Surrogate-model predictions

| Crystal | Functional | Remark | W_sep [J m⁻²] |
|---|---|---|---|
| Pm-3m AuZn(111) on Pm-3m RbCaF3(100) | ML-estimated r2SCAN+rVV10 | this method failed a lab check: work of separation | 0.61 |
| tetragonal CrO2(101)/monoclinic ZrTe3(001) interface | ML-estimated r2SCAN+rVV10 | - | 0.59 |
| tetragonal Ti2N(210)/orthorhombic BaPdS2(110) interface | ML-estimated r2SCAN+rVV10 | this method failed a lab check: work of separation | 2.55 |
| Fm-3m Pt(100) on Ia-3 La2O3(110) | ML-estimated r2SCAN+rVV10 | this method failed a lab check: work of separation | 1.44 |
| cubic Li(110)/tetragonal YVO4(110) interface | ML-estimated r2SCAN+rVV10 | this method failed a lab check: work of separation | 1.26 |
| cubic Na(100)/cubic BaNbO3(100) interface | ML-estimated r2SCAN+rVV10 | - | 0.99 |
| orthorhombic IrSi(010)/hexagonal Er(10-11) interface | ML-estimated r2SCAN+rVV10 | - | 4.02 |
| orthorhombic ZrSi(111)/orthorhombic Ni3B(001) interface | ML-estimated r2SCAN+rVV10 | - | 3.71 |
| hexagonal Mg(10-11)/cubic Li2S(110) interface | ML-estimated r2SCAN+rVV10 | this method failed a lab check: work of separation | 0.6 |
| tetragonal Hf3Si2(110)/hexagonal Ru7B3(10-10) interface | ML-estimated r2SCAN+rVV10 | - | 5.69 |
| cubic V3Si(111)/rhombohedral Bi3Se4(0001) interface | ML-estimated r2SCAN+rVV10 | - | 3.16 |
| cubic Li2Te(111)/cubic AlP(100) interface | ML-estimated r2SCAN+rVV10 | - | 0.82 |